Machine-learning estimates, not calculations

ML-predicted r²SCAN+rVV10 predicts that hexagonal MoTe2(0001)/wurtzite-stannite Cu2ZnSiS4(010) has a work per unit area to separate the interface into two free surfaces of 0.4 J/m².
ML-predicted r²SCAN+rVV10 predicts that tetragonal CuAl2(101)/fcc Cu(100) has a work per unit area to separate the interface into two free surfaces of 3 J/m².